Surrogate-model predictions (not simulated directly):

Formula & Space group & Functional & Estimated electronic band gap [eV] \\
\hline
Ag4ZrS4 & #121 & ML-HSE06 & 2.4 \\
C10H14N4O2 & #9 & ML-DD-r²SCANH with spin-orbit coupling & 6.3 \\